Machine-learning estimates, not calculations

* Sr(001) on N-ended MoN(11−20) (δ-MoN structure): estimated r2SCAN+rVV10 (remark: this method has passed no lab check, and failed one on pairs that react) reversible work per unit area to separate the interface into two free surfaces 2.12 J/m²
* film of Fd-3m MgCu2(111) on Cmc21 Si2N2O(010): estimated r2SCAN+rVV10 (remark: this method failed a lab check: work of separation) work per unit area to separate the interface into two free surfaces 2.83 J/m²
* film of Fm-3m LaMg3(111) on Fm-3m YH2(110): estimated r2SCAN+rVV10 work per unit area to separate the interface into two free surfaces 1.76 J/m²
* film of I-4 Ti3Ge(110) on Fd-3m HfMo2(110): estimated r2SCAN+rVV10 work per unit area to separate the interface into two free surfaces 3.98 J/m²